Surrogate-model predictions

| crystal | method | remark | result |
|---|---|---|---|
| orthorhombic SrSn(001) on hexagonal tungsten mononitride (0001) | surrogate r²SCAN+rVV10 | - | work of separation per unit area 2.7 J m-2 |
| Pm-3m PrCd(111) on Fm-3m Co2FeAl(100) | surrogate r²SCAN+rVV10 | - | work of separation per unit area 3.2 J m-2 |
| cubic indium arsenide (111)A on hexagonal molybdenum diselenide (0001) | surrogate r²SCAN+rVV10 | - | work of separation per unit area 0.3 J m-2 |
| platinum(001)/germanium dioxide (101) (rutile structure) stack | surrogate r²SCAN+rVV10 | this method failed a lab check: a work of adhesion's change between two substrates | interface separation energy 1.7 J m-2 |
| Fd-3m ZrMo2(110) on Pnma CaTiO3(001) | surrogate r²SCAN+rVV10 | this method failed a lab check: work of separation | work of separation per unit area 2.6 J m-2 |
| V(110) on Zr-ended SrZrO3(010) (orthorhombic perovskite structure) | surrogate r²SCAN+rVV10 | this method failed a lab check: a work of adhesion's change between two substrates | interface separation energy 2.1 J m-2 |
| I41md NbP(001) on P-3m1 SrMg2Sb2(0001) | surrogate r²SCAN+rVV10 | this method failed a lab check: work of separation | work of separation per unit area 1.9 J m-2 |
| tetragonal strontium molybdate (101) on tetragonal copper zinc germanium selenide (101) | surrogate r²SCAN+rVV10 | - | work of separation per unit area 0.6 J m-2 |
| Pnma SrZnO2(001) on P212121 BaSiO3(001) | surrogate r²SCAN+rVV10 | - | work of separation per unit area 1.3 J m-2 |
| face-centered cubic aluminum(110) on γ-Ni(110) | surrogate r²SCAN+rVV10 | - | work of separation per unit area 4.5 J m-2 |
| orthorhombic Na<sub>3</sub>AgO<sub>2</sub>(001) on cubic gallium phosphide (100) | surrogate r²SCAN+rVV10 | - | work of separation per unit area 1.2 J m-2 |
| cubic LuPd(100) on cubic ZrRh<sub>3</sub>(110) | surrogate r²SCAN+rVV10 | - | work of separation per unit area 4.7 J m-2 |
| Cu3Au-type HfIr<sub>3</sub>(111) on face-centered cubic rhodium(111) | surrogate r²SCAN+rVV10 | - | work of separation per unit area 6 J m-2 |
| cubic cesium bromide (100) on orthorhombic strontium zirconate (010) | surrogate r²SCAN+rVV10 | - | work of separation per unit area 0.4 J m-2 |
| ε-Cu<sub>15</sub>Si<sub>4</sub>(100) on half-Heusler NdPdBi(100) | surrogate r²SCAN+rVV10 | this method failed a lab check: work of separation | work of separation per unit area 2.1 J m-2 |
| Pm-3m TiTc(110) on P42/mnm MgF2(110) | surrogate r²SCAN+rVV10 | this method failed a lab check: work of separation | work of separation per unit area 0.8 J m-2 |
| cubic potassium hexachloropalladate(IV) (111) on monoclinic PbTi<sub>3</sub>O<sub>7</sub>(001) | surrogate r²SCAN+rVV10 | - | work of separation per unit area 0.4 J m-2 |
| Pm-3m FeRh(110) on P6/mmm ThNi2(10-10) | surrogate r²SCAN+rVV10 | - | work of separation per unit area 3.9 J m-2 |
| P6/mmm YSi2(10-11) on Pm-3m TiTc(111) | surrogate r²SCAN+rVV10 | - | work of separation per unit area 4.4 J m-2 |
| hexagonal niobium disilicide (10-10) on trigonal praseodymium oxysulfide (01-11) | surrogate r²SCAN+rVV10 | this method failed a lab check: work of separation | work of separation per unit area 1.5 J m-2 |
| tantalum(110)/La-terminated lanthanum oxyorthosilicate (010) (X1 oxyorthosilicate type) stack | surrogate r²SCAN+rVV10 | this method failed a lab check: a work of adhesion's change between two substrates | interface separation energy 1.8 J m-2 |
| cubic zirconium nitride (100) on cubic AuZn(110) | surrogate r²SCAN+rVV10 | - | work of separation per unit area 2 J m-2 |
| Pnma NiSi(111) on Fm-3m Cs2ZrCl6(110) | surrogate r²SCAN+rVV10 | this method failed a lab check: work of separation | work of separation per unit area 0.4 J m-2 |
| tetragonal tin(101) on tetragonal Rb<sub>2</sub>CaH<sub>4</sub>(001) | surrogate r²SCAN+rVV10 | this method failed a lab check: work of separation | work of separation per unit area 0.4 J m-2 |
| D019 trititanium aluminide (0001) on orthorhombic ruthenium diphosphide (010) | surrogate r²SCAN+rVV10 | this method failed a lab check: work of separation | work of separation per unit area 4.5 J m-2 |
| C2/m In2Ge2O7(110) on R3m MoS2(0001) | surrogate r²SCAN+rVV10 | - | work of separation per unit area 0.3 J m-2 |
| Ba(110) on Si-ended La2SiO5(010) (X1 oxyorthosilicate structure) | surrogate r²SCAN+rVV10 | this method failed a lab check: a work of adhesion's change between two substrates | interface separation energy 0.9 J m-2 |
| Pnma Co2Si(100) on Pbcn MgTe2O5(010) | surrogate r²SCAN+rVV10 | this method failed a lab check: work of separation | work of separation per unit area 1.4 J m-2 |
| ruthenium aluminide (110)/dimolybdenum boride (101) (CuAl2 type) stack | surrogate r²SCAN+rVV10 | this method has passed no lab check, and failed one on pairs that react | interface separation energy 4.6 J m-2 |
| MAX-phase Ti<sub>2</sub>GaN(0001) on D0a Cu<sub>3</sub>Al(100) | surrogate r²SCAN+rVV10 | - | work of separation per unit area 4.3 J m-2 |
| P63/mmc Na3Sb(0001) on P-3m1 Mg3Sb2(0001) | surrogate r²SCAN+rVV10 | - | work of separation per unit area 0.8 J m-2 |
| P6/mmm SrAg5(0001) on Cmcm MgTi2O5(001) | surrogate r²SCAN+rVV10 | this method failed a lab check: work of separation | work of separation per unit area 1.1 J m-2 |